Surrogate-model predictions

A nearest-neighbor pair of nickel on the carbon site and a boron atom occupying a silicon site in 4H-SiC was studied in ML-HSE06 (remark: shallow levels aren't counted), where its energy of the +1/0 transition above the valence band top equals 1.21 eV.